Machine-learning estimates, not calculations

Task: estimate the ML-HSE06 result for the nearest-neighbour pair of a single Zn atom replacing C and Ga substituting for Si in 4H-SiC (space group P63mc).
Answer: defect-pair binding energy for Ga_Si(-1) + Zn_C(0) → Ga_Si–Zn_C(-1) 0.45 eV

Task: estimate the ML-predicted HSE06 result for an extra Na atom between lattice sites as a nearest neighbour of an interstitial Cr atom in diamond cubic Si (space group Fd-3m).
Answer: binding energy evaluated at mid-gap -0.18 eV

Task: estimate the ML-HSE06 result for hafnium on the aluminum site paired with interstitial manganese in θ-Al2O3.
Answer: binding energy (positive if they attract) (Hf_Al(+1) + Mn_i(+1) → Hf_Al–Mn_i(+2)) -0.35 eV

Task: estimate the ML-estimated HSE06 result for a Cu_Hf substitution paired with lithium replacing a hafnium atom in monoclinic HfO2 (space group P21/c).
Answer: binding energy (positive if they attract) (Cu_Hf(0) + Li_Hf(+1) → Cu_Hf–Li_Hf(+1)) 1.07 eV

Task: estimate the estimated HSE06 result for Na substituting for Al with Be at an interstitial site as its nearest neighbour in wurtzite AlN.
Answer: binding energy associated with Na_Al(0) + Be_i(+2) → Na_Al–Be_i(+2) 1.32 eV

Task: estimate the ML-predicted HSE06 result for a complex of substitutional gallium on the phosphorus sublattice and zirconium in place of one indium atom in cubic InP (space group F-43m).
Answer: association energy for Ga_P(-2) + Zr_In(+1) → Ga_P–Zr_In(-1) 0.85 eV

Task: estimate the estimated HSE06 result for a Be_i interstitial beside Ta at a Zr site in monoclinic ZrO2 (space group P21/c).
Answer: association energy for Ta_Zr(+1) + Be_i(+2) → Ta_Zr–Be_i(+3) -0.25 eV

Task: estimate the estimated HSE06 result for the Sb_Hf-Ta_Zr complex in Hf0.5Zr0.5O2 in hafnia's polar orthorhombic form, with Hf and Zr in alternate (001) planes.
Answer: binding energy of the neutral pair 1.37 eV

Task: estimate the ML-HSE06 result for a nearest-neighbor pair of an extra, interstitial F atom and an extra, interstitial Cu atom in quartz (SiO2) (space group P3221).
Answer: binding energy with the Fermi level at the conduction band's bottom -0.33 eV

Q: What does ML-HSE06 give for the Ge monovacancy as a nearest neighbour of the Te-on-O substitution in rutile GeO2?
A: The binding energy of the complex formed via Te_O(0) + v_Ge(-2) → Te_O–v_Ge(-2) is 4.56 eV.

Task: estimate the ML-estimated HSE06 result for a Si_O substitution next to an extra, interstitial oxygen atom in bixbyite In2O3.
Answer: binding energy for Si_O(+4) + O_i(0) → Si_O–O_i(+4) 3.32 eV

Task: estimate the ML-estimated HSE06 result for the V_O-Co_i complex in β-Ga2O3.
Answer: binding energy (positive if they attract) (between neutral defects) 0.36 eV